Task: estimate the ML-r²SCAN with HSE06 band edges result for Se vacancy in BaAgSeF in P4/nmm (remark: further charges may be stable).
Answer: (0/1−) defect level above the top of the valence band 2.38 eV

Task: estimate the ML-r2SCAN result for Ag2 Mg1 S1 Sn1 Te3 in Cm.
Answer: predicted bandgap energy 0.45 eV

Q: What does ML-r2SCAN give for amorphous Si73Al27 oxynitride with 35% N (remark: a learned potential made the glass)?
A: The formation energy is -2.22 eV per atom.

Task: estimate the ML-r²SCAN with HSE06's shift result for amorphous Si42Y32Pb26 oxide (remark: a learned potential made the glass; this method failed a lab check).
Answer: predicted E_Tauc 4.11 eV